Estimates for ideal, clean interfaces

compound & functional & remark & work of separation [J/m²] \\
\hline
rhombohedral Ga2O3(01-12) deposited on fluorite-type HgF2(110) & ML-predicted r²SCAN+rVV10 & - & 1.4 \\
Cmcm SrSn(010) on P63mc AlN(10-10) & ML-predicted r²SCAN+rVV10 & this method failed a lab check: work of separation & 1.55 \\
tetragonal AgGaS2(110) deposited on orthorhombic InOF(100) & ML-predicted r²SCAN+rVV10 & - & 1.55 \\
tetragonal MoSi2(101) deposited on cubic Rb2O(111) & ML-predicted r²SCAN+rVV10 & this method failed a lab check: work of separation & 0.81 \\
hexagonal YCu5(10-10) deposited on monoclinic BiVO4(010) & ML-predicted r²SCAN+rVV10 & this method failed a lab check: work of separation & 2.1 \\
tetragonal Ba2SnO4(001) deposited on rock-salt MgO(100) & ML-predicted r²SCAN+rVV10 & - & 0.77 \\
cubic GaAs(110) deposited on rock-salt NaI(110) & ML-predicted r²SCAN+rVV10 & - & 0.25 \\
cubic Mo3Si(100) deposited on hexagonal Hf(10-11) & ML-predicted r²SCAN+rVV10 & - & 4.38 \\
cubic YIr2(110) deposited on rutile IrO2(100) & ML-predicted r²SCAN+rVV10 & - & 3.79 \\
bcc Na(110) deposited on tetragonal ScVO4(101) & ML-predicted r²SCAN+rVV10 & this method failed a lab check: work of separation & 1.3 \\
R-3m B6O(10-11) on Cmcm SnSe(010) & ML-predicted r²SCAN+rVV10 & - & 1.67 \\
Im-3m Ta(110) on Immm LiC(101) & ML-predicted r²SCAN+rVV10 & this method failed a lab check: work of separation & 3.11 \\
Co(0001)–MoC(10−11) (tungsten carbide structure) interface & ML-predicted r²SCAN+rVV10 & this method has passed no lab check, and failed one on pairs that react & 4.01 \\
tetragonal CuAu(110) deposited on C15 YRh2(100) & ML-predicted r²SCAN+rVV10 & - & 3.23 \\
hexagonal LiPd(10-10) deposited on orthorhombic PtSi(011) & ML-predicted r²SCAN+rVV10 & - & 2.98 \\
Fm-3m Co2FeAl(110) on Fm-3m Rb2O(111) & ML-predicted r²SCAN+rVV10 & this method failed a lab check: work of separation & 0.61 \\
tetragonal Zr3Ge(100) deposited on cubic SrTl(100) & ML-predicted r²SCAN+rVV10 & - & 2.48 \\
Nb(110)–RuO2(110) (rutile structure) interface & ML-predicted r²SCAN+rVV10 & this method has passed no lab check, and failed one on pairs that react & 4.5 \\
orthorhombic TiGe2(010) deposited on hexagonal Zr3Al3C5(0001) & ML-predicted r²SCAN+rVV10 & - & 2.09 \\
hexagonal ZrB2(11-20) deposited on tetragonal FePt(001) & ML-predicted r²SCAN+rVV10 & - & 4.43 \\
AlB2-type YSi2(11-20) deposited on rhombohedral CrI3(0001) & ML-predicted r²SCAN+rVV10 & this method failed a lab check: work of separation & 0.58 \\
hexagonal Ti2GaC(0001) deposited on orthorhombic V2B3(010) & ML-predicted r²SCAN+rVV10 & - & 4.47 \\
cubic HfW2(110) deposited on cubic ErNiSb(110) & ML-predicted r²SCAN+rVV10 & this method failed a lab check: work of separation & 3.34 \\
half-Heusler ZrCoBi(110) deposited on cubic TlBr(110) & ML-predicted r²SCAN+rVV10 & - & 1.14 \\
Tl(0001)–ScB2(10−11) (aluminium diboride structure) interface & ML-predicted r²SCAN+rVV10 & this method has passed no lab check, and failed one on pairs that react & 1.45 \\
fcc Ag(100) deposited on tetragonal ZnSnP2(100) & ML-predicted r²SCAN+rVV10 & this method failed a lab check: work of separation & 1.22 \\
cubic BaMoO3(100) deposited on trigonal Sc2C(0001) & ML-predicted r²SCAN+rVV10 & - & 3.02 \\
rhombohedral NaScO2(10-14) deposited on SiC(110) [F-43m] & ML-predicted r²SCAN+rVV10 & - & 1.95 \\
Pt3Sn(111)–TiAl-terminated Ti3AlC(001) (antiperovskite structure) interface & ML-predicted r²SCAN+rVV10 & this method has passed no lab check, and failed one on pairs that react & 3.94 \\
P4/mmm TiAl(110) on I4/m Ti4O5(100) & ML-predicted r²SCAN+rVV10 & - & 2.43 \\
β′-NbRu(101) deposited on trigonal Ag2F(01-11) & ML-predicted r²SCAN+rVV10 & - & 2.82 \\
orthorhombic BaTiO3(100) deposited on rhombohedral LaCuO2(01-12) & ML-predicted r²SCAN+rVV10 & - & 1.53 \\